Values estimated by a neural network for real and hypothetical materials (not calculations):

When the 4H-SiC/a-B$_{0.8}$Nd$_{0.2}$O$_{1.5}$ interface is calculated with ML-r²SCAN with hybrid band edges (remark: a learned potential made the glass; this method failed a lab check; 4f levels left out), the conduction band step from the semiconductor to the insulator is 2.44 eV. We ran ML-r²SCAN, quasi-harmonic to first order on orthorhombic Si$_8$C$_7$ (space group No. 21) and found that its direction-averaged linear expansion coefficient α$_L$(300 K) computed with the r2SCAN functional is 2.6 ×10⁻⁶ K⁻¹. When tetragonal Co$_2$Si$_6$Ir$_9$Pt$_3$ (space group No. 81) is calculated with ML-r²SCAN, the E$_{form}$ is -0.51 eV/atom. When Pnma MgB$_4$(100) covered by Im$\bar{3}$m Ta(100) is calculated with ML-r²SCAN+rVV10 with HSE06 band edges (remark: this method failed a lab check), the n-type Schottky barrier height is 0.85 eV. We ran ML-r²SCAN and HSE06 on Ca5Mn4FeO10 (space group P-1) and found that its electronic part of the relative permittivity (ε$_{el}$) is 4.04. We ran ML-r²SCAN on triclinic CrMn$_6$O$_8$ (space group No. 2) and found that its modulus of elasticity in shear is 59 GPa. When the (0001) surface of BaSnSb2O6 (space group P-3m1) is calculated with ML-r²SCAN, the ionization potential is 4.72 eV. When a-Al$_{0.53}$Hf$_{0.28}$Ta$_{0.1}$Ti$_{0.09}$O$_x$ is calculated with ML-r²SCAN+rVV10 (remark: a learned potential made the glass), the mass density ρ$_m$ is 5.97 g/cc. When tetragonal NpOF$_4$ (space group No. 87) is calculated with ML-HSE, the estimated VBM–CBM gap is 3.61 eV. We ran ML-r²SCAN+rVV10 on amorphous P30Y14Te47S9 (remark: a learned potential made the glass) and found that its E$_{form}$ is -0.27 eV/atom. We ran ML-HSE on monoclinic Co$_2$ThP$_2$ (space group No. 8) and found that its estimated VBM–CBM gap is 0.00 eV. We ran ML-r²SCAN with HSE06 band edges on the ZnO(10$\bar{1}$0)–YNi$_3$ interface (remark: this method failed a lab check) and found that its n-type Schottky barrier height is -0.31 eV. We ran ML-HSE on K2Mo6O3N3 (space group P-6) and found that its estimated VBM–CBM gap is 0.00 eV. We ran ML-r²SCAN+rVV10 on Ni(001) in contact with WSi-ended W$_5$Si$_3$(110) (remark: this method failed a lab check) and found that its work of separation is 5.01 J/m². We ran ML-r²SCAN on monoclinic Ca$_6$Sb$_3$As (100) (space group No. 14) (from the bulk band edges) and found that its ionization potential is 3.58 eV. We ran ML-RPBE on tetragonal Mg$_2$BeSi$_4$NiSb$_8$ (100) (space group No. 82) and found that its H adsorption energy (RPBE) is -0.06 eV. We ran ML-RPBE on orthorhombic Cu$_3$CaO$_4$ (001) (space group No. 65) and found that its H adsorption energy (RPBE) is -0.38 eV. We ran ML-r²SCAN+U on CrSe2O5 (space group Pbcn) and found that its average electron effective mass is 1.75 m0. When trigonal WV$_2$O$_8$ (space group No. 156) is calculated with ML-HSE, the estimated VBM–CBM gap is 2.74 eV. When Pd5In3 on InAs(001) is calculated with ML-r²SCAN with HSE06 band edges (remark: this method failed a lab check), the n-type Schottky barrier height is -0.34 eV. When substitutional cobalt on the molybdenum site in monoclinic MoErO$_4$F (space group No. 14) is calculated with ML-r²SCAN with HSE06 band edges (remark: further charges may be stable; 4f levels left out), the E(0/−) - E$_{VBM}$ is 2.10 eV. We ran ML-r²SCAN+rVV10 on a-Si-Ca-O-N (cation ratio Si:Ca = 91:9, N/(N+O) = 0.71) (remark: a learned potential made the glass) and found that its mass density ρ$_m$ is 2.89 g/cc. When amorphous Ti50Te28Y17Ta5 oxide is calculated with ML-r²SCAN with HSE06's shift (remark: a learned potential made the glass; this method failed a lab check), the estimated Tauc gap is 3.84 eV. When Sc2Ge (space group Pnma) is calculated with ML-r²SCAN (remark: without LO-TO splitting), the highest optical phonon frequency at Γ is 265 cm-1. When triclinic C$_{32}$H$_{28}$Cl$_2$CuN$_4$O$_2$ (space group No. 2) is calculated with ML-r²SCAN+rVV10, the E$_{form}$ is -0.09 eV/atom. When paired Ca-on-Rh and Rh-on-Ca antisites in tetragonal Ga$_6$RhCa (space group No. 123) (charge: 0) is calculated with ML-r²SCAN, the formation energy of a close antisite pair is 2.50 eV. When amorphous La59Si29Al12 oxynitride with 8% N is calculated with ML-r²SCAN (remark: a learned potential made the glass), the E$_{form}$ is -3.28 eV/atom. When Y3NiZn3Sn2 (space group P-62m) is calculated with ML-r²SCAN, the E$_{form}$ is -0.60 eV/atom. When the Ge/In$_{0.4375}$Al$_{0.4375}$Ga$_{0.125}$P heterojunction, strained to Si$_{0.5}$Ge$_{0.5}$ (001) is calculated with ML-HSE06 + spin-orbit coupling (remark: this method failed a lab check), the conduction band step from the first layer to the second layer is -0.02 eV. When orthorhombic BiLaSrO$_4$ (space group No. 74) is calculated with ML-r²SCAN, the m$_h$ is 1.45 m0. We ran ML-HSE on a-Ga-Sc-O-N (cation ratio Ga:Sc = 89:11, N/(N+O) = 0.4) (remark: a learned potential made the glass) and found that its estimated bandgap with tail states is 3.18 eV. We ran ML-r²SCAN+rVV10 with HSE06 band edges on Pm-3m LaPd3(100) on F-43m TiNiSn(110) (remark: this method failed a lab check) and found that its n-type Schottky barrier height is 0.17 eV.